Estimates for ideal, clean interfaces

At the ML-r2SCAN+rVV10 level, a defect chalcopyrite ZnIn$_2$Te$_4$ (100)/cubic Si (100) stack shows an ideal work of separation (W$_{sep}$) of 1.13 J/m². At the ML-r2SCAN+rVV10 level, a zinc-blende ZnTe (111)A/hexagonal CaAgAs (10-10) stack shows an ideal work of separation (W$_{sep}$) of 1 J/m². At the ML-r2SCAN+rVV10 level, Pm-3m PdCu3(100) on I-4 ZnGa2S4(100) (remark: this method failed a lab check: work of separation) shows an ideal work of separation (W$_{sep}$) of 1.46 J/m². According to ML-r2SCAN+rVV10, P63/mcm Zr5Al3C(0001) on R-3m TlBiS2(0001) (remark: this method failed a lab check: work of separation) has an ideal work of separation (W$_{sep}$) of 1.98 J/m². At the ML-r2SCAN+rVV10 level, a monoclinic Pd$_7$Se$_2$ (001)/orthorhombic Cu$_2$SnTe$_3$ (101) stack shows an ideal work of separation (W$_{sep}$) of 1.57 J/m². At the ML-r2SCAN+rVV10 level, an orthorhombic CaAg (010)/rhombohedral Bi (0001) stack shows an ideal work of separation (W$_{sep}$) of 1.08 J/m². According to ML-r2SCAN+rVV10, a hexagonal MoS$_2$ (0001)/orthorhombic CoAsS (120) stack has an ideal work of separation (W$_{sep}$) of 0.34 J/m². At the ML-r2SCAN+rVV10 level, a monoclinic Pt$_5$Se$_4$ (001)/triclinic Te$_3$SeO$_8$ (001) stack (remark: this method failed a lab check: work of separation) shows an ideal work of separation (W$_{sep}$) of 0.3 J/m². According to ML-r2SCAN+rVV10, a β′-NbRu (111)/orthorhombic Ru$_5$Si$_3$ (110) stack has an ideal work of separation (W$_{sep}$) of 5.23 J/m². At the ML-r2SCAN+rVV10 level, a monoclinic HgCdO$_2$ (100)/tetragonal AgInS$_2$ (110) stack shows an ideal work of separation (W$_{sep}$) of 0.75 J/m². According to ML-r2SCAN+rVV10, a monoclinic Nb$_2$Se (100)/hexagonal PdTe (10-10) stack has an ideal work of separation (W$_{sep}$) of 1.24 J/m². At the ML-r2SCAN+rVV10 level, a hexagonal Nb$_3$Se$_4$ (10-10)/tetragonal Ti$_4$O$_5$ (101) stack shows an ideal work of separation (W$_{sep}$) of 1.87 J/m².